Within an ML model of the study of a defect (r2SCAN, against HSE06's band edges, with one trapped carrier's self-interaction removed), interstitial hydrogen in orthorhombic Nb₃GaO₉ (Pmc2₁, No. 26) (remark: further charges may be stable) is found to have an energy of formation of the defect with the Fermi energy at the gap centre, in the growth limit that favours it of -0.73 eV.
Within ML-DFT-r2SCAN, tetragonal Sn₆Ru₄Ca (I4̄2m, No. 121) (remark: without LO-TO splitting) is found to have a highest-frequency Γ mode without LO–TO splitting of 262 cm-1.
Within ML-r2SCAN+rVV10 with HSE06 band edges, the tetragonal ZnF₂(100)/tetragonal ZnF₂(110) interface is found to have a valence band discontinuity ΔEv (positive if higher in the film) of -0.31 eV.
monoclinic WAlScZr₂LuO₁₁ (C2/c, No. 15) was studied in ML-DFT-HSE06, where its optical dielectric constant equals 4.45.
Within ML-DFT-HSE06, Te on Sb's site in Na2AuSb (Cmcm) (remark: further charges may be stable) is found to have a transition level ε(+1/0) measured from the VBM of 0.68 eV.
I41/amd YSi2(001) on I4/mmm VNi3(101) was studied in ML-r2SCAN+rVV10 (remark: this method failed a lab check), where its work of separation equals 4.86 J m-2.
Within ML-DFT-r2SCAN, cubic CoPd₂Zr₄ (110) (Fd3̄m, No. 227) is found to have an energy of adsorption of CO (r²SCAN meta-GGA) of -3.07 eV.
Within ML-DFT-r2SCAN, a dilute solid solution of sulfur in hexagonal titanium (P6₃/mmc, No. 194) is found to have a solution enthalpy referenced to the pure solute element of -1.33 eV.
tetragonal CuCo₂Lu (P4₂/nmc, No. 137) was studied in ML-DFT-r2SCAN, where its G-modulus equals 49.0 GPa.
Within ML-DFT-HSE06, a cesium monovacancy in tetragonal CsSb₂ (P4₃2₁2, No. 96) (remark: further charges may be stable) is found to have a transition level ε(+1/0) measured from the VBM of 0.12 eV.
Within ML-RPBE, cubic Zn₆Hf₆N (310) (Fd3̄m, No. 227) is found to have an E_ads(N) from RPBE of -3.02 eV.
Within ML-DFT-r2SCAN, rhombohedral Sc₈N₃PO₄ (R3̄m, No. 166) is found to have an estimated E_gap of 0.00 eV.
Au2TlRhO6 (C2/c) was studied in ML-DFT-r2SCAN, where its me* equals 1.12 mₑ.
Within ML-HSE06+SOC, InAlAs (In content 93.75%)/CdSe, strained to InP (001) (remark: this method failed a lab check) is found to have a valence band discontinuity ΔEv (positive if higher in In₀.₉₃₇₅Al₀.₀₆₂₅As) of 0.81 eV.
Within ML-r2SCAN+rVV10 with HSE06 band edges, barium on the cadmium site in tetragonal ordered CdGe₀.₅Si₀.₅As₂ (I4̄, No. 82) (remark: further charges may be stable) is found to have a transition level ε(+1/0) measured from the VBM of 0.06 eV.
Within ML-r2SCAN with HSE06's shift, amorphous Hf₀.₄₇Si₀.₄₆B₀.₀₇O₁.₉₆₅ (remark: a learned potential made the glass; this method failed a lab check) is found to have an estimated Tauc gap of 5.98 eV.
A zinc monovacancy in rhombohedral Zn₂MgB₂O₆ (R3̄m, No. 166) (growth conditions giving the lowest defect formation energy) was studied in ML-r2SCAN with HSE06 band edges (remark: further charges may be stable), where its formation energy with the Fermi level at midgap equals 1.60 eV.
Within ML-r2SCAN+rVV10, the FeCl₂ homobilayer (remark: this method failed a lab check) is found to have a work of separation of 0.207 J m-2.
Within ML-DFT-r2SCAN, trigonal PdBiSO₆ (P3̄1c, No. 163) (remark: without LO-TO splitting) is found to have a highest-frequency Γ mode without LO–TO splitting of 822 cm-1.
Within ML-r2SCAN+U+rVV10, tetragonal C₅H₁₂N₈O₈ (102) (I4̄, No. 82) is found to have a surface energy per unit area of 0.25 J m-2.
Within ML-r2SCAN with HSE06's shift, amorphous Ge10Te79S11 (remark: a learned potential made the glass; this method failed a lab check) is found to have an estimated Tauc gap of 0.60 eV.
Zinc on the lithium site in monoclinic Li₆HoB₃O₉ (P2₁/c, No. 14) (growth conditions giving the lowest defect formation energy) was studied in ML-r2SCAN with HSE06 band edges (remark: further charges may be stable), where its formation energy with the Fermi level at midgap equals 0.62 eV.
Within ML-DFT-r2SCAN, orthorhombic AuRhTi (Cmcm, No. 63) is found to have a bulk modulus B of 182 GPa.
Within ML-DFT-r2SCAN, hexagonal Nb₄RhS₈ (101̄0) (P6₃/mmc, No. 194) is found to have an E_vac − EF of 4.63 eV.
Within ML-DFT-r2SCAN, orthorhombic InMnMg₂B₆C₂ (Cmmm, No. 65) is found to have a bulk modulus B of 144 GPa.
Within ML-r2SCAN+rVV10 with HSE06 band edges, the hexagonal CaIn₂P₂(101̄0)/trigonal BaMg₂P₂(0001) interface is found to have a valence band discontinuity ΔEv (positive if higher in CaIn₂P₂) of 1.57 eV.
Within ML-DFT-HSE06, triclinic C₂₄H₃₂AgN₄O₆ (P1̄, No. 2) is found to have an estimated E_gap of 3.29 eV.
A dilute solid solution of copper in β-tungsten was studied in ML-DFT-r2SCAN, where its solution enthalpy referenced to the pure solute element equals 1.23 eV.
Within ML-r2SCAN+rVV10, a neutral O vacancy in Ba3Sr9Sn8O20 (P1) (O-rich) is found to have an energy of formation of 4.11 eV.
tetragonal SnCuP₂ (I4̄2d, No. 122) was studied in ML-DFT-r2SCAN, where its estimated E_gap equals 0.00 eV.
Within ML-DFT-HSE06, interstitial hydrogen in monoclinic Mo₄Y₂O₁₅ (P2₁/c, No. 14) (remark: further charges may be stable) is found to have a transition level ε(+1/0) measured from the VBM of 3.65 eV.
monoclinic Mn₂ScLaSi₂C (Cm, No. 8) was studied in ML-DFT-r2SCAN, where its estimated E_gap equals 0.00 eV.